Predictions of a model fitted to DFT for real and hypothetical materials (not simulated directly)

With ML-r2SCAN, we obtain for TiNbB4 [Immm] a C12 of 105 GPa.

With ML-r2SCAN, we obtain for Nb5InSnO5 [#38] a C12 of 99 GPa.

Calculations on Ag4In2Ti3 [#12] with ML-r2SCAN yield a C12 of 79 GPa.

With ML-r2SCAN+rVV10, we obtain for Pt2IrP6 [#162] a C12 of 111 GPa.

With ML-r2SCAN, we obtain for Al5AgO8 [#115] a C12 of 149 GPa.

Calculations on BaAu2F8 [#14] with ML-r2SCAN yield a C12 of 20 GPa.

Calculations on TiWB3 [#63] with ML-r2SCAN yield a C12 of 168 GPa.

With ML-r2SCAN, we obtain for PdGeAs2 [#164] a C12 of 78 GPa.

With ML-r2SCAN, we obtain for SrCa2La4ScIn3 [#4] a C12 of 22 GPa.

With ML-r2SCAN, we obtain for ZnIrN4 [#30] a C12 of 123 GPa.

Calculations on ZnTiO3 [#148] with ML-r2SCAN yield a C12 of 172 GPa.

With ML-r2SCAN, we obtain for Zr3Ir2PtSn3 [P1] a C12 of 113 GPa.

With ML-r2SCAN, we obtain for Pd2VSn [#139] a C12 of 128 GPa.

Calculations on BNiRuPt [C2/m] with ML-r2SCAN yield a C12 of 212 GPa.

With ML-r2SCAN, we obtain for La4Mn2Sn3Si2 [#166] a C12 of 39 GPa.

With ML-r2SCAN+U, we obtain for BaInCr2O8 [#147] a C12 of 6 GPa.

Calculations on Pd5CuIr2 [#139] with ML-r2SCAN yield a C12 of 174 GPa.

With ML-r2SCAN, we obtain for RhPtMg2 [#225] a C12 of 109 GPa.

Calculations on CsTmO2 [#166] with ML-r2SCAN yield a C12 of 56 GPa.

Calculations on RaTiF5 [#15] with ML-r2SCAN+U yield a C12 of 18 GPa.

Calculations on BiSiTe3 [#162] with ML-r2SCAN yield a C12 of 19 GPa.

With ML-r2SCAN+rVV10, we obtain for K9Ac6Bi2AsSe18 [#2] a C12 of 19 GPa.

With ML-r2SCAN, we obtain for SnAg6Sb2 [#123] a C12 of 51 GPa.

Calculations on NbV2Ga4 [I4/mmm] with ML-r2SCAN yield a C12 of 108 GPa.

Calculations on N3H6LiO7P [#2] with ML-r2SCAN+rVV10 yield a C12 of 21 GPa.

Calculations on MgMnTeO6 [P42nm] with ML-r2SCAN+U and HSE06 yield a C12 of 169 GPa.

Calculations on ordered SrIn0.75Al0.25 [#25] with ML-r2SCAN yield a C12 of 20 GPa.

Calculations on Zr2Ta4O11 [#15] with ML-r2SCAN yield a C12 of 133 GPa.

With ML-r2SCAN, we obtain for La3CuTl3Ge2 [#189] a C12 of 46 GPa.

With ML-r2SCAN+rVV10, we obtain for Ba5Ra10As9F3 [#12] a C12 of 21 GPa.

With ML-r2SCAN, we obtain for ScAg2Al2 [#129] a C12 of 73 GPa.

With ML-r2SCAN and PBEsol+U, we obtain for BeGa5Cu3GeS12 [#121] a C12 of 55 GPa.